# Predictions of a model fitted to DFT

With ML-r²SCAN, we obtain for largely disordered AuTc on amorphous Al2O3 (remark: a learned potential made the glass; this method failed a lab check) an effective work function of 4.8 eV.

With ML-r²SCAN, we obtain for a Zr$_{3}$Os/SiO$_{2}$ stack (remark: a learned potential made the glass; this method failed a lab check) an effective work function of 3.6 eV.

Calculations on a crystalline Ta$_{3}$Mo/HfO$_{2}$ stack, with 2 interfacial O atoms per nm² with ML-r²SCAN (remark: a learned potential made the glass; this method failed a lab check) yield an effective work function of 3.8 eV.

With ML-r²SCAN, we obtain for a Co$_{3}$Ir/HfO$_{2}$ stack (remark: a learned potential made the glass; this method failed a lab check) an effective work function of 4.4 eV.